BaRh<sub>2</sub>Sn<sub>5</sub> in I4/mmm, #139 | ML-DFT-r2SCAN | single-crystal elastic constant C66: 38.1 GPa
HfSc<sub>2</sub>Ir<sub>2</sub>CuAl<sub>3</sub> in Amm2, #38 | ML-DFT-r2SCAN | single-crystal elastic constant C66: 102.8 GPa
MgNi2RhB in P4/mmm | ML-DFT-r2SCAN | single-crystal elastic constant C66: 69.5 GPa
Hf<sub>8</sub>H<sub>8</sub>Br<sub>2</sub>CrN<sub>4</sub> in P2/c, #13 | ML-r2SCAN+rVV10 and HSE06 | single-crystal elastic constant C66: 57.5 GPa
MoNi<sub>3</sub>B<sub>4</sub> in Pm, #6 | ML-DFT-r2SCAN | single-crystal elastic constant C66: 154.7 GPa
NaLaCoWO<sub>6</sub> in P2<sub>1</sub>, #4 | ML-r2SCAN+U | single-crystal elastic constant C66: 61.9 GPa
V3Sc in P4/mmm | ML-DFT-r2SCAN | single-crystal elastic constant C66: 46.1 GPa
Nd<sub>6</sub>O<sub>7</sub>Se<sub>2</sub> in I-4m2, #119 | ML-DFT-r2SCAN | single-crystal elastic constant C66: 63.7 GPa
Ca2SiS4 in Fddd | ML-r2SCAN+rVV10 | single-crystal elastic constant C66: 18.1 GPa
SrLa<sub>7</sub>Al<sub>4</sub>Ge<sub>12</sub>Au<sub>16</sub> in I4mm, #107 | ML-DFT-r2SCAN | single-crystal elastic constant C66: 31.8 GPa
Ti<sub>5</sub>Se in Cmcm, #63 | ML-DFT-r2SCAN | single-crystal elastic constant C66: 53.5 GPa
Sr<sub>2</sub>Ni<sub>2</sub>As<sub>2</sub>Co in C2/m, #12 | ML-DFT-r2SCAN | single-crystal elastic constant C66: 33.1 GPa
TiRhZn2 in I4/mmm | ML-DFT-r2SCAN | single-crystal elastic constant C66: 92.3 GPa
Er<sub>5</sub>Co<sub>4</sub>Si<sub>10</sub> in P4/mbm, #127 | ML-DFT-r2SCAN | single-crystal elastic constant C66: 85.7 GPa
HfPt<sub>7</sub> in I4/mmm, #139 | ML-DFT-r2SCAN | single-crystal elastic constant C66: 109.3 GPa
Y<sub>2</sub>Zn<sub>5</sub>Mo in Cmcm, #63 | ML-DFT-r2SCAN | single-crystal elastic constant C66: 47.8 GPa
YAgHfS<sub>4</sub> in Imma, #74 | ML-DFT-r2SCAN | single-crystal elastic constant C66: 15.7 GPa
PdCu<sub>2</sub>Ag<sub>4</sub> in I4/mmm, #139 | ML-DFT-r2SCAN | single-crystal elastic constant C66: 46.9 GPa
RbNb<sub>4</sub>O<sub>6</sub> in P4/mmm, #123 | ML-DFT-r2SCAN | single-crystal elastic constant C66: 105.4 GPa
La2GeS in Cmcm | ML-DFT-r2SCAN | single-crystal elastic constant C66: 32.9 GPa
Y<sub>2</sub>TiN<sub>3</sub> in I4/mmm, #139 | ML-DFT-r2SCAN | single-crystal elastic constant C66: 150.8 GPa
La<sub>5</sub>Sc<sub>4</sub>Sn<sub>4</sub> in I4/m, #87 | ML-DFT-r2SCAN | single-crystal elastic constant C66: 36.0 GPa
Sm<sub>2</sub>As<sub>4</sub>O<sub>13</sub> in C222<sub>1</sub>, #20 | ML-DFT-r2SCAN | single-crystal elastic constant C66: 31.4 GPa
Ca<sub>2</sub>Ni<sub>3</sub>Pt<sub>3</sub> in Pmmm, #47 | ML-DFT-r2SCAN | single-crystal elastic constant C66: 68.5 GPa
Si<sub>4</sub>H<sub>6</sub>CuN<sub>8</sub> in P2<sub>1</sub>/c, #14 | ML-r2SCAN+rVV10 | single-crystal elastic constant C66: 40.5 GPa
Ba5CaGa4 in C2/m | ML-DFT-r2SCAN | single-crystal elastic constant C66: 9.9 GPa
Ba6ZrO8 in I4/mmm | ML-DFT-r2SCAN | single-crystal elastic constant C66: 43.8 GPa
Ra<sub>3</sub>Ru<sub>2</sub>Se<sub>3</sub>O<sub>5</sub> in P-1, #2 | ML-DFT-r2SCAN | single-crystal elastic constant C66: 25.4 GPa
NbCuPtAl in P4mm | ML-DFT-r2SCAN | single-crystal elastic constant C66: 83.3 GPa
DyCoBe<sub>4</sub> in Pbam, #55 | ML-DFT-r2SCAN | single-crystal elastic constant C66: 115.2 GPa
NiAg2Pd in I-4m2 | ML-DFT-r2SCAN | single-crystal elastic constant C66: 59.0 GPa
Y<sub>5</sub>TiZn<sub>4</sub> in I4/m, #87 | ML-r2SCAN+rVV10 | single-crystal elastic constant C66: 43.6 GPa